Machine-learning estimates, not calculations

- rhombohedral Bi2Te3(0001)/hexagonal MgTe(10-10) interface: ML-predicted r2SCAN+rVV10 ideal work of separation 0.34 J/m^2